Estimated by a model fitted to DFT

cubic LuRh₂(100) on a hexagonal thallium indium disulfide (101̄0) substrate by ML-predicted r2SCAN+rVV10 (remark: this method failed a lab check: work of separation) -> work of interfacial separation 2.08 J/m2